Note: every value here is a machine-learned estimate of the named method's result; none was calculated or measured. Some random noise has been added.

For the silicon–copper complex ($\mathrm{Si_{O}}$–$\mathrm{Cu_{La}}$) in A-lanthanum oxide, we find the estimated HSE06 hybrid DFT binding energy (positive if they attract) (between neutral defects) to be about 3.5 eV.
Estimated r2SCAN meta-GGA | the Zr_i defect where rhodium meets silicon (100) (remark: an idealized interface) | solute segregation energy (energy with the dopant at its preferred interface site less that with it in the semiconductor) | -3.66 eV
In the case of the S_i-Te_O associate in hafnon (HfSiO4), the binding energy Eb (neutral pair from neutral constituents, > 0 is attractive) from estimated HSE06 hybrid DFT is about 1.3 eV.
The estimated r²SCAN+rVV10 prediction for the relaxed adhesion energy (work per area to split the interface, minimized over which surface keeps the impurity) of the aluminum (111)/lanthanum hexaboride (111) (calcium hexaboride type) junction incorporating sulfur at an areal density of 12.3 nm^-2 (remark: this method has passed no lab check, and failed one on pairs that react) is 1.0 J m-2.
Property: binding energy (positive if they attract) (between neutral defects); system: Ag on Ge's site next to Br on Si's site in zinc-blende SiGe (F-43m, an ordered alloy); estimated HSE06 hybrid DFT value: about 2.6 eV.
The estimated HSE06 hybrid DFT value of the binding energy for neutral pair from neutral constituents (positive if bound) for a Ru interstitial next to a substitutional Fe impurity in diamond-cubic germanium (Fd3̄m, no. 227) is about 1.9 eV.
When the NbIr/silicon (100) heterointerface hosting carbon on a host lattice site (remark: an idealized interface) is treated with estimated r2SCAN meta-GGA, the segregation energy (dopant energy at the best interface site minus that inside the semiconductor) is -1.55 eV.
